These calculated values have been blurred a little, so none is exact

approximate HSE06 run on low quartz (SiO2), B on Si's site next to interstitial F (remark: B_Si–F_i(0) can rearrange into a lower defect; B_Si–F_i can rearrange into a lower defect) finished: transition level for 0/-1 relative to the VBM = 4.22 eV
approximate HSE06 run on bulk hexagonal BN, N_B-V_B pair (remark: N_B–v_B(+3) can rearrange into a lower defect; a lower state of N_B–v_B(+3) may be missing; N_B–v_B(+3) may not be converged; N_B–v_B(+2) may not be converged) finished: transition level above valence band (+3/+2) = -0.12 eV
approximate HSE06 run on zinc-blende BAs, complex of the V_B defect and a vacant As site at nearest-neighbour separation (remark: v_As–v_B can rearrange into a lower defect) finished: thermodynamic charge transition level (+1/0) from the valence band = 0.24 eV
approximate HSE06 run on diamond cubic Si [Fd-3m], Au_Si substitutional defect in the first coordination shell of B substituting for Si (remark: at or just beyond a band edge in HSE06) finished: +2/+1 level, VBM-referenced = -0.72 eV
approximate HSE06 run on rock-salt MgO, V_Mg vacancy beside gallium on the magnesium site finished: +1/0 level relative to the VBM = 0.28 eV
approximate HSE06 run on bulk 2H-MoS2, S vacancy beside C substituting for S finished: (0/-1) level measured from the valence band maximum = 0.81 eV
approximate HSE06 run on monoclinic HfO2, V_O-V_O pair finished: transition level for 0/-1 relative to the VBM = 4.91 eV
approximate HSE06 run on HfZrO4 [Pc], Sr occupying one Hf site paired with Sc on the Hf sublattice at nearest-neighbour distance, an ordered alloy (remark: the host may rearrange around Sc_Hf–Sr_Hf(+2); the host may rearrange around Sc_Hf–Sr_Hf(+1)) finished: transition level above valence band (+2/+1) = 0.31 eV
approximate HSE06 run on diamond, 1NN complex of the C_i defect with the Sn-on-C substitution (remark: Sn_C–C_i(+2) may not be converged; Sn_C–C_i(+1) may not be converged; at or just beyond a band edge in HSE06) finished: transition level above valence band (+2/+1) = -0.12 eV
approximate HSE06 run on argutite (GeO2), fluorine at an oxygen site paired with a germanium vacancy (remark: the host may rearrange around F_O–v_Ge(0); F_O–v_Ge can rearrange into a lower defect) finished: location of ε(0/-2) above the valence band edge = 1.19 eV
approximate HSE06 run on wurtzite GaN, Ca replacing a Ga atom finished: 0/-1 ionization level above the VBM = 0.78 eV
approximate HSE06 run on 4H-SiC, Al_Si-B_Si pair finished: -1/-2 level relative to the VBM = 1.08 eV
approximate HSE06 run on α-Al2O3, C on O's site finished: energy of the -1/-2 transition above the valence band top = 5.26 eV
approximate HSE06 run on rhombohedral LaAlO3, complex of substitutional F on the O sublattice and N in place of one O atom finished: E(+5/+4) − E_VBM = 0.38 eV